Values estimated by a neural network for known or invented materials (not calculations)

We ran ML-r2SCAN+rVV10 on a Sb(01-12) contact to monolayer ZrNCl and found that its energy per unit area to separate the interface into unrelaxed slabs is 0.27 J/m^2. We ran ML-r2SCAN+rVV10 on amorphous Zr<sub>0.55</sub>Si<sub>0.27</sub>Al<sub>0.14</sub>Hf<sub>0.04</sub>O<sub>1.93</sub> (remark: a learned potential made the glass) and found that its density is 4.49 g/cm3.